Estimates, from a fitted model

Columns: ML-estimated high-frequency relative permittivity; ML-estimated fundamental gap [eV]
Na2CoSe2O8: 2.8, 3.32
Ba2MnSn2O7 (barium manganese tin oxide): 3.7, 2.49
Pb2AsO4: 4.6, 3.36
As12Cu4Pr: 18, 0.68
InCl3 (indium trichloride) (P21/c, monoclinic): 3.1, 5.00
PtI (platinum iodide): 9, 1.10
Sr3MgTa2O9: 4.0, 4.49
Ta2CoS5 (tantalum cobalt sulfide) (Cmcm, orthorhombic): 21, 0.38
Cl4NaY: 2.7, 6.28
MgSiSb2: 10, 1.36
Cr1.957In0.103S3 (chromium indium sulfide): 11, 1.03
Fe6Ba13N12H8: 6.2, 0.98
Nd2ZnO4 (neodymium zinc oxide): 4.3, 4.10
Cu2ZnSnS1.7Se2.3: 8, 1.21
Al2CuGe2O8: 3.0, 3.42
GeTe0.75S0.25: 31, 0.66
Ge2Bi2Te4Se: 33, 0.39
Zr0.8Sn0.2O2 (zirconium tin oxide): 4.6, 5.10
Pb0.25Sn0.75Cl2 (lead tin chloride) (Pnma, orthorhombic): 4.9, 3.68
MgCr2Se4 (magnesium chromium selenide): 7.4, 1.41
V4SnS8 (vanadium tin sulfide): 13, 0.24
Sr2CaAl2O6: 3.1, 6.37
AlMn2O5 (aluminum manganese oxide): 4.9, 1.69
FeBa2SbO6: 4.8, 2.13